Surrogate-model predictions

monoclinic ZrO2 in P21/c, complex of a Ba_Zr substitution and a hafnium atom occupying a zirconium site | estimated HSE06 | binding energy of the neutral pair: 0.04 eV
TiO2 in P42/mnm, interstitial Cl diffusion, rutile, charge +3 | ML-r2SCAN | rate-limiting migration barrier: 1.19 eV
3C-SiC, Ge on C's site next to O on C's site | ML-predicted HSE06 | fixed-charge binding energy (q = 0): 0.78 eV
AlN, diffusing Si interstitials, q = +2, wurtzite | ML-predicted HSE06 | migration barrier: 1.27 eV
θ-Al2O3, complex of P on the O site and a Zn_Al substitution | estimated HSE06 | binding energy (positive if they attract) (between neutral defects): 2.5 eV
ferroelectric orthorhombic HfO2, complex of Mo replacing a Hf atom and a H atom at an interstitial site | ML-estimated HSE06 (remark: shallow levels aren't counted) | CBM-referenced depth of ε(-2/-3): 0.88 eV
HfZrO4 in Pc, hafnium interstitial beside a boron atom occupying a hafnium site, an ordered alloy | estimated HSE06 (remark: shallow levels aren't counted) | ε(+3/+1) measured down from the conduction band edge: 1.68 eV
alpha-quartz SiO2, substitutional Sr on the Si site adjacent to N occupying one O site | ML-predicted HSE06 | binding energy with the Fermi level at the conduction band's bottom: -1.85 eV
zinc-blende GaSb, Lu on Ga's site next to interstitial Cu | estimated HSE06 | E_B (neutral): 0.13 eV
wurtzite BeO in P63mc, S at a site normally held by O and the Be monovacancy side by side | ML-predicted HSE06 (remark: shallow levels aren't counted) | transition level above valence band (-1/-2): 3.91 eV
c-Si, complex of the Fe interstitial and Cu at an interstitial site at nearest-neighbour separation | estimated HSE06 | pair binding energy for a Fermi level at mid-gap: 0.15 eV
rhombohedral LaAlO3, Si-on-Al substitution in the first coordination shell of a single As atom replacing Al | estimated HSE06 | binding energy (positive if they attract) (As_Al(0) + Si_Al(+1) → As_Al–Si_Al(+1)): 0.11 eV
zinc-blende GaAs in F-43m, Zn_Ga-F_i complex | ML-predicted HSE06 (remark: shallow levels aren't counted) | transition level above valence band (0/-2): 0.61 eV
wurtzite GaN, single Cd atom replacing Ga immediately neighbouring the Re_Ga substitutional defect | ML-estimated HSE06 (remark: shallow levels aren't counted) | transition level above valence band (+1/0): 2.04 eV
quartz-type GeO2, complex of a N_O substitution and a Li_i interstitial | surrogate HSE06 | binding energy of the pair in charge state 0: 1.3 eV
bulk 2H-MoS2, complex of Ag at a Mo site and P replacing a Mo atom | ML-predicted HSE06 | binding energy (positive if they attract) (between neutral defects): 0.66 eV
B4 ZnO, La replacing a Zn atom beside substitutional F on the O sublattice | ML-estimated HSE06 (remark: shallow levels aren't counted) | (+2/0) level measured from the valence band maximum: 2.5 eV
h-BN in P63/mmc, substitutional Al on the B sublattice paired with Cu on the B site | ML-predicted HSE06 | energy gain upon Al_B(0) + Cu_B(0) → Al_B–Cu_B(0): 0.7 eV
c-In2O3, Sn_In-C_i complex | ML-HSE06 (remark: shallow levels aren't counted) | transition level above valence band (+3/+1): 2.1 eV
bixbyite Y2O3, one Be atom in an interstitial position as a nearest neighbour of the Be_i defect | ML-HSE06 | binding energy (Fermi level at the conduction band's bottom): 0.31 eV
diamond, interstitial C next to interstitial Cu | surrogate HSE06 | binding energy of the neutral pair: 3.78 eV
rock-salt MgO, first-neighbour pair formed by C at a site normally held by O and a single Ti atom replacing Mg | estimated HSE06 | binding energy associated with C_O(+2) + Ti_Mg(+2) → C_O–Ti_Mg(+4): -0.88 eV
tetragonal SrTiO3 in I4/mcm, Be on Ti's site next to K on Sr's site | ML-predicted HSE06 | fixed-charge binding energy (q = -1): 0.25 eV
zinc-blende ZnS, +1 state of vacancy-assisted Br on S sites (with V_S) | ML-estimated HSE06 | migration barrier: 2.74 eV
β-Ga2O3, substitutional Ba on the Ga sublattice paired with Fe at a Ga site | ML-estimated HSE06 | neutral-state association energy: 0.42 eV